Estimates for ideal, clean interfaces

{"compound": "film of cubic BaMoO3(100) on cubic ErSb(100)", "method": "ML-estimated r²SCAN+rVV10", "work of separation (WoS) [J m⁻²]": 1.4}
{"compound": "film of β-Co(100) on cubic BaS(100)", "method": "ML-estimated r²SCAN+rVV10", "remark": "this method failed a lab check: work of separation", "work of separation (WoS) [J m⁻²]": 1.1}